Approximate values: calculated results with some random noise added.

Property: E(solute at interface) − E(solute in bulk Si$_{0.75}$Ge$_{0.25}$); system: As incorporated on Ge or Si sites at the boundary between the Si$_{0.75}$Ge$_{0.25}$ layer and the underlying Si(001) (0.84×10¹⁴ cm⁻²) (remark: the alloy is an ordered stand-in); approximate r²SCAN value: 0.05 eV.
Using approximate r2SCAN+rVV10, we find that the work of separation for ZrC(100) (Fm-3m) grown on ZnAl$_{2}$S$_{4}$(100) (Fd-3m) (remark: this method failed a lab check: work of separation) is 0.39 J/m^2.
The approximate r²SCAN functional places the E(solute at interface) − E(solute in bulk Al$_{0.25}$Ga$_{0.75}$N) for F as an interstitial at the interface of Al0.25Ga0.75N on GaN(0001) (2.85×10¹⁴ per cm²) at -0.03 eV.
This section concerns Si migration by the vacancy mechanism in Co (P63/mmc, hcp, on Co's site, paired with a vacancy of Co), whose diffusion activation energy in approximate r²SCAN is about 2.3 eV.
Using approximate HSE06, we find that the pair binding energy for neutral pair from neutral constituents (energy released on pairing) for N on S's site next to interstitial H in 2H-WS2 (P63/mmc) is about 4.21 eV.
The table lists the approximate r2SCAN+rVV10 with HSE06 band edges conduction band offset (film relative to the substrate) for Pbca PdSe2(001) on F-43m SiGe(110) as about 0.11 eV.
If approximate r²SCAN is used for the Al$_{\mathrm{In}}$-Al$_{\mathrm{In}}$ complex in cubic In$_{2}$O$_{3}$, the resulting (1+/0) defect level above the top of the valence band is 0.4 eV.
In this work, the energy barrier for three-dimensional migration for S migration by the interstitial mechanism in BeO (P63mc, wurtzite, charge -2) at the approximate HSE06 level is 3.54 eV.
Question: For R-3m Bi(01-12) on Fm-3m MgO(100) (remark: this method failed a lab check: a barrier's change between two metals on one substrate), what is the n-type Schottky barrier in approximate r2SCAN+rVV10 with HSE06 band edges? Answer: about 3.99 eV.
For a crystalline MoTiN$_{2}$/a-HfO$_{2}$ stack, with 4.5 interfacial O atoms per nm² (remark: a learned potential made the glass), we find the approximate r²SCAN rigid work of separation to be 4.86 J/m^2.
The approximate HSE06 value of the pair binding energy for neutral pair from neutral constituents (energy released on pairing) for the H$_{\mathrm{i}}$-V$_{\mathrm{Ga}}$ complex in monoclinic Ga$_{2}$O$_{3}$ (remark: v_Ga–H_i can rearrange into a lower defect; v_Ga can rearrange into a lower defect) is about 3.5 eV.
Approximate r2SCAN+rVV10 with HSE06 band edges conduction band offset (top layer relative to the bottom layer) for HfSSe on WSSe: -1.9 eV.
Next is OsSi(100) (P2$_{1}$3) covered by SnSe$_{2}$(0001) (P-3m1), where approximate r2SCAN+rVV10 with HSE06 band edges puts the conduction band offset (film relative to the substrate) at about -0.2 eV.
Applied to a vertical SnSe$_{2}$/ZrNCl heterostructure of monolayers (remark: this method failed a lab check: barrier for holes), approximate r2SCAN+rVV10 with HSE06 band edges gives the valence band offset (bottom layer relative to the top layer) as -0.87 eV.
With approximate HSE06, the E$_{m}$ along [0 1 0] for interstitial Mo (Mo$_{\mathrm{i}}$) diffusion in orthorhombic F$_{3}$Y (q=+2, unpaired electrons: 2) is about 2.2 eV.
Evaluating the valence band offset (bottom layer relative to the top layer) for a vertical In2Se3-tet/Bi$_{2}$Se$_{3}$ heterostructure of monolayers (remark: unreliable, as it has next to no gap; this method failed a lab check: barrier for holes) with approximate r2SCAN+rVV10 with HSE06 band edges gives about -0.9 eV.
